Machine-learning estimates, not calculations

Q: What does ML-r2SCAN+rVV10 give for R-3m CaCN2(11-20) on Imma MgB7(001)?
A: The work of separation is 1.27 J/m².